Values estimated by a neural network for materials that may not exist:

With ML-r²SCAN, we obtain for Au3Rh2Zn12Y in Pmm2, orthorhombic a VLT (10 nm film) of 26.2 %.

With ML-r²SCAN, we obtain for Au4PdY5 in P4/mmm, tetragonal a VLT (10 nm film) of 57.3 %.

With ML-r²SCAN, we obtain for MgIr2Co3 in Cmmm a VLT (10 nm film) of 17.5 %.

Calculations on Ni8ZrY3 in R3m, rhombohedral with ML-r²SCAN yield a VLT (10 nm film) of 20.3 %.

Calculations on Ca6Mg3PRu3Pt2 in P3m1, trigonal with ML-r²SCAN yield a VLT (10 nm film) of 31.4 %.

With ML-r2SCAN+rVV10, we obtain for TaTe2PtW2Se4S2 in R-3m, rhombohedral a VLT (10 nm film) of 42.3 %.

Calculations on RhNi2Po4 in Imma, orthorhombic with ML-r²SCAN yield a VLT (10 nm film) of 25.4 %.

Calculations on AlGa4Zn4 in I4/mmm, tetragonal with ML-r²SCAN yield a VLT (10 nm film) of 8.53 %.

With ML-r²SCAN, we obtain for Sr2MgZn3Ga4 in P-4m2 a VLT (10 nm film) of 28.4 %.

With ML-r²SCAN, we obtain for PtRhCa2 in Immm, orthorhombic a VLT (10 nm film) of 37.0 %.

With ML-r²SCAN, we obtain for Ga3InZn3 in P6_3/mmc, hexagonal a VLT (10 nm film) of 10.3 %.

Calculations on Y4SiPSe2 in P2/m, monoclinic with ML-r²SCAN yield a VLT (10 nm film) of 48.6 %.